# Estimates from a network trained on simulations for possibly hypothetical materials

formula; space group; case; method; remark; result
Cs2RbWF6; P2/c; (111) face; ML-DFT (r2SCAN); -; IP 2.6 eV
MgS0.9375Te0.0625/InAs on InP(110); -; -; ML-HSE06+SOC; this method failed a lab check; valence band step from InAs to MgS0.9375Te0.0625 -1.8 eV